Machine-learning estimates, not calculations

1. YPtSb(110) on hexagonal MoTe2(0001): ML-estimated r2SCAN+rVV10 ideal work of separation 0.62 J m⁻²
2. I4mm BaSrTi2O6(110) [perovskite (100)] on P21/c TaON(100): ML-estimated r2SCAN+rVV10 ideal work of separation 0.91 J m⁻²
3. FeB-structured ZrSi(210) covered by V(110): ML-estimated r2SCAN+rVV10 (remark: this method has passed no lab check, and failed one on pairs that react) ideal work of separation 3.8 J m⁻²
4. IrSi(101) on BPO4(100): ML-estimated r2SCAN+rVV10 (remark: this method failed a lab check: work of separation) ideal work of separation 0.46 J m⁻²
5. R32 Ni3Se2(01-12) on P63mc InN(11-20): ML-estimated r2SCAN+rVV10 (remark: this method failed a lab check: work of separation) ideal work of separation 0.77 J m⁻²
6. MgIn2S4(100) on KH(100): ML-estimated r2SCAN+rVV10 ideal work of separation 0.38 J m⁻²
7. Ti(10-10) on Ta(100): ML-estimated r2SCAN+rVV10 ideal work of separation 4.44 J m⁻²
8. Hf3Te2(001) on NdCd(100): ML-estimated r2SCAN+rVV10 ideal work of separation 1.79 J m⁻²
9. FePt(001) on Ti2AlC(0001): ML-estimated r2SCAN+rVV10 ideal work of separation 5.17 J m⁻²
10. Lu(10-11) on AuZn(100): ML-estimated r2SCAN+rVV10 ideal work of separation 3.66 J m⁻²
11. R-3c CaCO3(10-11) on C2/c Nb2O5(100): ML-estimated r2SCAN+rVV10 ideal work of separation 0.97 J m⁻²
12. P63/mmc Zr2InN(0001) on I4/mmm MoSi2(001): ML-estimated r2SCAN+rVV10 ideal work of separation 4.4 J m⁻²
13. HfB12(111) on NdN(100): ML-estimated r2SCAN+rVV10 (remark: this method failed a lab check: work of separation) ideal work of separation 2.46 J m⁻²
14. rock salt-structured NbN(001) covered by Y(0001): ML-estimated r2SCAN+rVV10 (remark: this method has passed no lab check, and failed one on pairs that react) ideal work of separation 2.68 J m⁻²
15. Nb2B3(010) on AlGaN2(010) [wurtzite (10-10)]: ML-estimated r2SCAN+rVV10 (remark: this method failed a lab check: work of separation) ideal work of separation 2.86 J m⁻²
16. Cu3Au(100) on Li3NbO4(100): ML-estimated r2SCAN+rVV10 (remark: this method failed a lab check: work of separation) ideal work of separation 0.79 J m⁻²
17. Ca(110) on AuZn(110): ML-estimated r2SCAN+rVV10 ideal work of separation 2.59 J m⁻²
18. Fd-3m YRh2(100) on P-42m AgIn5Se8(001): ML-estimated r2SCAN+rVV10 (remark: this method failed a lab check: work of separation) ideal work of separation 2.12 J m⁻²
19. ZrS(001) on LuMg(110): ML-estimated r2SCAN+rVV10 ideal work of separation 1.58 J m⁻²
20. YB2(10-10) on hexagonal ZnS(0001)A [4H polytype]: ML-estimated r2SCAN+rVV10 (remark: this method failed a lab check: work of separation) ideal work of separation 2.06 J m⁻²
21. ScNi2(111) on Ge4As2Te7(0001): ML-estimated r2SCAN+rVV10 (remark: this method failed a lab check: work of separation) ideal work of separation 2.36 J m⁻²
22. SrNbO3(100) on BiOCl(001): ML-estimated r2SCAN+rVV10 (remark: this method failed a lab check: work of separation) ideal work of separation 0.79 J m⁻²
23. Ag3Sn(100) on CaWO4(101): ML-estimated r2SCAN+rVV10 (remark: this method failed a lab check: work of separation) ideal work of separation 0.49 J m⁻²
24. ZnGa2O4(110) on SrP(10-10): ML-estimated r2SCAN+rVV10 ideal work of separation 1.79 J m⁻²